Estimated by a model fitted to DFT

α-Al2O3, F_O substitutional defect and Te occupying one O site side by side by ML-predicted HSE06 -> binding energy (positive if they attract) (F_O(+1) + Te_O(+1) → F_O–Te_O(+2)) 0.08 eV
wurtzite BeO, Li_Be-V_Be complex by ML-estimated HSE06 -> binding energy at E_F = the conduction band's bottom -1.16 eV
baddeleyite-type HfO2, In on the Hf sublattice and Nb occupying one Hf site side by side by surrogate HSE06 -> complex binding energy, In_Hf(-1) + Nb_Hf(+1) → In_Hf–Nb_Hf(0) 0.34 eV
tetragonal SrTiO3, As_Ti-P_Sr pair by ML-estimated HSE06 -> binding energy for all-neutral constituents 0.78 eV